At the ML-r2SCAN, against HSE06's band edges level, interstitial Cl in ZnTiTe3 [R-3] shows a depth of the defect's deepest level from the nearer band edge of 0.23 eV.

At the ML-r2SCAN, against HSE06's band edges level, a Si-on-P substitution in ZnAlPSe [R3m] shows a depth of the defect's deepest level from the nearer band edge of 0.8 eV.

According to ML-r2SCAN, against HSE06's band edges, interstitial S in YGaO3 [Pnma] has a depth of the defect's deepest level from the nearer band edge of 2.6 eV.

According to ML-r2SCAN+rVV10, against HSE06's band edges, Sn on Se's site in MnBe8Zn7Se16 [Pmn21] has a depth of the defect's deepest level from the nearer band edge of 1.5 eV.

At the ML-r2SCAN, against HSE06's band edges level, a Cu-on-Ge substitution in GeO2 (germania) [Pm-3m] shows a depth of the defect's deepest level from the nearer band edge of 1.6 eV.

According to ML-r2SCAN, against HSE06's band edges, interstitial As in Zn2GeO4 (zinc germanate) [I-42d] has a depth of the defect's deepest level from the nearer band edge of 1.6 eV.

At the ML-r2SCAN, against HSE06's band edges level, Si on P's site in CdP2 [P43212] shows a depth of the defect's deepest level from the nearer band edge of 0.7 eV.

At the ML-r2SCAN, against HSE06's band edges level, a H antisite on the Cl site in La2NHCl2 [Ibam] shows a depth of the defect's deepest level from the nearer band edge of 1.7 eV.

At the ML-r2SCAN+rVV10, against HSE06's band edges level, interstitial Al in Sb4Se3S3 [Pmc21] shows a depth of the defect's deepest level from the nearer band edge of 0.5 eV.

According to ML-r2SCAN, against HSE06's band edges, interstitial Br in LaTaO4 (lanthanum tantalate) [P21/c] has a depth of the defect's deepest level from the nearer band edge of 2.1 eV.

At the ML-r2SCAN, against HSE06's band edges level, interstitial Be in Y2Ge2O7 (yttrium pyrogermanate) [P21/c] shows a depth of the defect's deepest level from the nearer band edge of 1.9 eV.

According to ML-r2SCAN+rVV10, against HSE06's band edges, a P-on-S substitution in BaSnSeS [P21/c] has a depth of the defect's deepest level from the nearer band edge of 0.6 eV.